Estimates, from a fitted model

Columns: ML-estimated electron effective mass [m_e]; ML-estimated indentation hardness [GPa]; ML-estimated Young's modulus [GPa]; ML-estimated formation enthalpy [eV/atom]
Ge0.12Sn0.88S (Pnma, No. 62): 0.292, 0.8, 46.4, -0.49
CsPSe2: 1.00, 0.8, 17.4, -0.71
Cd1.15In1.36Al0.34Sn0.15O4: 0.236, 7.4, 140, -1.90